# Estimates from a network trained on simulations (not first-principles results)

InAlAs2(001)/PtIn2 interface by ML-r²SCAN with HSE06 band edges (remark: this method failed a lab check) => electron barrier 0.67 eV
Sn4As3 on AlGaN2(10-10) by ML-r²SCAN with HSE06 band edges (remark: this method failed a lab check) => electron barrier 1.74 eV